orthorhombic Y3TiTe2 in Immm was studied in ML-r2SCAN+rVV10, where its enthalpy of formation equals -1.00 eV per atom.

tetragonal NiSi3P4(102) on top of rhombohedral Bi2GeTe4(0001) was studied in ML-r2SCAN+rVV10 (remark: this method failed a lab check), where its work of separation W_sep equals 0.35 J/m^2.

Within ML-r²SCAN, the (1 0 0) surface of orthorhombic Sr3Cu2Ni12Ge6B3 in Fmm2 is found to have a NH3 adsorption energy (r2SCAN) of -1.08 eV.

Within ML-r²SCAN, LaCuAl11 in C2/m is found to have a shear modulus G of 36.7 GPa.

Within ML-r2SCAN+rVV10, amorphous (Al2O3)0.333(HfO2)0.573(SiO2)0.093 (remark: a learned potential made the glass) is found to have a formation energy relative to the pure elements of -3.43 eV per atom.

Within ML-r2SCAN+rVV10, orthorhombic ZrSnSe3 in Pnma is found to have an effective mass of holes of 0.69 mₑ.

Vacancy-mediated cadmium self-diffusion in rhombohedral CuCd2O3 in R-3m (ion charge: 2, path: the easiest) was studied in ML-HSE06 on a learned potential's paths, where its migration barrier equals 0.78 eV.

Within ML-r²SCAN, triclinic Na4Li2Be3F12 in P-1 is found to have a static ε_r of 7.0.

the orthorhombic NiB(010)/rhombohedral MoS2(0001) interface was studied in ML-r2SCAN+rVV10 with HSE06 band edges (remark: this method failed a lab check), where its n-type barrier height equals 0.56 eV.

Within ML-r²SCAN, the (1 1 0) surface of cubic Mg13Cd4Zn12 in I-43m is found to have a vacuum work function of 3.94 eV.

rhombohedral Al2MoN4 in R-3 was studied in ML-r²SCAN, where its enthalpy of formation equals -0.97 eV per atom.

orthorhombic ZnPH16C17IN14 in P2_12_12_1 was studied in ML-r2SCAN+rVV10, where its m_e* equals 9.3 mₑ.

Si with an a-Lu2Ti2O5 overlayer was studied in ML-r2SCAN with hybrid band edges (remark: a learned potential made the glass; this method failed a lab check), where its CBO (Lu2Ti2O5 relative to Si) equals 1.09 eV.

Within ML-r²SCAN, rhombohedral ZrNb2Cl2 in R-3m is found to have a ρ(300 K) of 85 uOhm cm.

Within ML-HSE06+SOC, In0.1875Al0.1875Ga0.625As/AlAs0.75P0.1875Sb0.0625, coherently strained to (110)-oriented Ge (remark: this method failed a lab check) is found to have a valence-band offset (In0.1875Al0.1875Ga0.625As minus AlAs0.75P0.1875Sb0.0625) of 0.47 eV.

The (101) surface of SrTiO3 in I4/mcm (from the bulk band edges) was studied in ML-r²SCAN, where its VBM depth below vacuum equals 6.36 eV.